Output of a DFT surrogate for materials that may not exist (not first-principles results):

We ran ML-HSEsol on Pb11BeSn4Te16 (space group P1) and found that its average volume per atom is 33.2 Å³ per atom.